These calculated values have been blurred a little, so none is exact.

Using approximate r2SCAN+rVV10 with HSE06 band edges, we find that the band offset CBM(Bi<sub>2</sub>Te<sub>2</sub>Se) − CBM(MoS<sub>2</sub>) for Bi2Te2Se on MoS2 is -0.6 eV.
Within the approximate r2SCAN+rVV10 with HSE06 band edges approximation, the band offset CBM(MoSi<sub>2</sub>N<sub>4</sub>) − CBM(GeSe) for the 2D heterostructure MoSi<sub>2</sub>N<sub>4</sub>/GeSe takes the value -0.98 eV.
We report the approximate r2SCAN+rVV10 with HSE06 band edges band offset CBM(Mo<sub>0.75</sub>W<sub>0.25</sub>Se<sub>2</sub>) − CBM(PtSeS) for Mo0.75W0.25Se2 on PtSeS as 1.1 eV.
The approximate r2SCAN+rVV10 with HSE06 band edges data give the band offset CBM(PtSeS) − CBM(PtTeS) for the 2D heterostructure PtSeS/PtTeS as 0.2 eV.
The approximate r2SCAN+rVV10 with HSE06 band edges data give the band offset CBM(PtSTe) − CBM(HfS<sub>2</sub>) for the 2D heterostructure PtSTe/HfS<sub>2</sub> (remark: unreliable, as it has next to no gap) as about 1.08 eV.
Applied to LaOCl on PbI2, approximate r2SCAN+rVV10 with HSE06 band edges gives the band offset CBM(LaOCl) − CBM(PbI<sub>2</sub>) as about 2.09 eV.
In the case of the 2D heterostructure WTe<sub>2</sub>/Mo<sub>0.25</sub>W<sub>0.75</sub>Te<sub>2</sub>, the band offset CBM(WTe<sub>2</sub>) − CBM(Mo<sub>0.25</sub>W<sub>0.75</sub>Te<sub>2</sub>) from approximate r2SCAN+rVV10 with HSE06 band edges is 0.0 eV.
If you need the band offset CBM(MoS<sub>2</sub>) − CBM(WSi<sub>2</sub>N<sub>4</sub>) for the 2D heterostructure MoS<sub>2</sub>/WSi<sub>2</sub>N<sub>4</sub>, approximate r2SCAN+rVV10 with HSE06 band edges gives -1.1 eV.
With the approximate r2SCAN+rVV10 with HSE06 band edges functional, the band offset CBM(WSeTe) − CBM(MoSSe) for the 2D heterostructure WSeTe/MoSSe works out to about 0.4 eV.
The entry for the 2D heterostructure PtS<sub>2</sub>/HfS<sub>2</sub> records the approximate r2SCAN+rVV10 with HSE06 band edges band offset CBM(PtS<sub>2</sub>) − CBM(HfS<sub>2</sub>) as 0.67 eV.
Here the band offset CBM(InSe) − CBM(BiOBr) for the 2D heterostructure InSe/BiOBr is given by approximate r2SCAN+rVV10 with HSE06 band edges as 0.86 eV.
In the case of the 2D heterostructure SiH/WSi<sub>2</sub>N<sub>4</sub>, the band offset CBM(SiH) − CBM(WSi<sub>2</sub>N<sub>4</sub>) from approximate r2SCAN+rVV10 with HSE06 band edges is 0.02 eV.
